Machine-learning estimates, not calculations

cubic BAs [F-43m], nearest-neighbour pair of the H interstitial and Ba on the B sublattice by ML-HSE06 (remark: shallow levels aren't counted) -> location of ε(0/-1) above the valence band edge 1.63 eV
C [Fd-3m], substitutional Te on the C site immediately neighbouring P on the C sublattice by ML-HSE06 (remark: shallow levels aren't counted) -> 0/-1 ionization level above the VBM 4.36 eV
zinc-blende GaP, nearest-neighbour configuration of an interstitial P atom and substitutional Fe on the Ga site by ML-predicted HSE06 (remark: shallow levels aren't counted) -> +1/0 level relative to the VBM 0.47 eV
zinc-blende ZnSe [F-43m], fluorine at a selenium site next to hafnium substituting for zinc by estimated HSE06 (remark: shallow levels aren't counted) -> (+1/-1) level measured from the valence band maximum 2.25 eV
rhombohedral LaAlO3 [R-3c], In on La's site next to a vacancy of O by ML-estimated HSE06 -> binding energy (attraction positive) for In_La(0) + v_O(+2) → In_La–v_O(+2) 0.37 eV
alpha-Ge, P substituting for Ge paired with S at a site normally held by Ge at nearest-neighbour distance by estimated HSE06 -> Fermi-level-dependent binding energy at the valence band's top 0.17 eV
Si2N2O [Cmc21], In on Si's site next to Na on Si's site by surrogate HSE06 -> pair binding energy (In_Si(-1) + Na_Si(0) → In_Si–Na_Si(-1)) 0.62 eV
zinc-blende GaSb, +2 state of vacancy-mediated Re_Ga (V_Ga partner) by ML-predicted HSE06 -> energy barrier for diffusion (excluding formation) 2.01 eV
monoclinic ZrO2 [P21/c], Mg-on-Zr substitution adjacent to Mo substituting for Zr by ML-HSE06 (remark: shallow levels aren't counted) -> (-2/-3) level measured from the valence band maximum 4.89 eV
bulk hexagonal BN, single In atom replacing B next to Ta at a site normally held by B by estimated HSE06 -> binding energy for all-neutral constituents 0.87 eV
SiGe, ordered as zinc blende (the real alloy is random), antimony replacing a silicon atom beside potassium at a silicon site by ML-HSE06 -> binding energy (positive if they attract) (K_Si(0) + Sb_Si(+1) → K_Si–Sb_Si(+1)) 0.16 eV
LiTaO3 [R3c], O-site S with an adjacent O vacancy carrying total charge 0, rhombohedral by ML-r2SCAN -> kinetic barrier to long-range diffusion 3.44 eV
InGaZnO4 [P2/m], single Sc atom replacing Ga directly beside one Al atom in place of a host Ga atom, an ordered alloy by surrogate HSE06 -> binding energy of the pair in charge state 0 0.04 eV
Sc2O3, W substituting Sc and migrating via a Sc vacancy in charge state 0, bixbyite by ML-estimated HSE06 -> diffusion barrier 3.42 eV
CaF2 [Fm-3m], Zn_Ca-C_i pair by ML-estimated HSE06 (remark: shallow levels aren't counted) -> ε(+1/0) above the valence band maximum 4.74 eV
ZB InP, Na_In-V_In complex by ML-predicted HSE06 -> neutral complex dissociation energy 1.48 eV
β-Ga2O3, -1 state of P on the O site paired with a O vacancy by ML-estimated HSE06 -> kinetic barrier to long-range diffusion 3.93 eV
zinc-blende CdTe, Mn on the Cd site paired with a F atom at an interstitial site by ML-HSE06 -> fixed-charge binding energy for Mn_Cd(0) + F_i(-1) → Mn_Cd–F_i(-1) 0.12 eV
wurtzite ZnO, Ti-on-Zn substitution with F at a site normally held by O as its nearest neighbour by ML-HSE06 (remark: shallow levels aren't counted) -> transition level above valence band (+3/+2) 1.77 eV
bixbyite In2O3 [Ia-3], complex of substitutional Br on the O sublattice and substitutional W on the In sublattice by ML-predicted HSE06 (remark: shallow levels aren't counted) -> transition level above valence band (+4/+3) 2.29 eV
θ-Al2O3, F on the O sublattice immediately neighbouring Zn occupying one Al site by estimated HSE06 -> binding energy at E_F = the conduction band's bottom 0.59 eV
monoclinic HfO2 [P21/c], complex of C on the O site and a Na interstitial by estimated HSE06 -> binding energy of the complex formed via C_O(-2) + Na_i(+1) → C_O–Na_i(-1) 0.81 eV
zinc-blende ZnS [F-43m], Ga_Zn-Mg_Zn complex by ML-HSE06 -> binding energy of the complex formed via Ga_Zn(-1) + Mg_Zn(0) → Ga_Zn–Mg_Zn(-1) 0.07 eV
GaN, interstitial Ni atoms in charge state +1, wurtzite by ML-predicted r2SCAN -> kinetic barrier to long-range diffusion 0.79 eV
Hf0.5Zr0.5O2 in hafnia's polar orthorhombic form, with Hf and Zr in alternate (001) planes, F_O substitution next to interstitial Cu by estimated HSE06 -> E_B (neutral) 1.1 eV
4H-SiC [P63mc], Al on the C site paired with a Ni atom occupying a C site by estimated HSE06 (remark: shallow levels aren't counted) -> E(-1/-2) − E_VBM 2.51 eV
hafnon, HfSiO4, first-neighbour pair formed by Fe occupying one Si site and P at a site normally held by Hf by ML-estimated HSE06 (remark: shallow levels aren't counted) -> ε(-1/-3) referenced to the valence band edge 5.18 eV
GeO2 [P42/mnm], Br migration by the vacancy mechanism, rutile, on O's site, paired with a vacancy of O, charge +1 by surrogate HSE06 -> migration energy 3.81 eV
ZrSiO4 [I41/amd], nearest-neighbor pair of antimony on the zirconium site and substitutional phosphorus on the zirconium sublattice by ML-predicted HSE06 -> binding energy for P_Zr(-3) + Sb_Zr(-1) → P_Zr–Sb_Zr(-4) -0.2 eV
silicon, C_i-Si_i pair by ML-estimated HSE06 -> binding energy of the complex formed via C_i(0) + Si_i(0) → C_i–Si_i(0) 3.27 eV
α-quartz SiO2, nearest-neighbor pair of a H_i interstitial and a Cr atom at an interstitial site by surrogate HSE06 -> binding energy when E_F lies at mid-gap 0.8 eV
rutile (TiO2), In on the Ti sublattice next to In on the Ti sublattice by ML-predicted HSE06 -> binding energy for In_Ti(0) + In_Ti(+1) → In_Ti–In_Ti(+1) 0.47 eV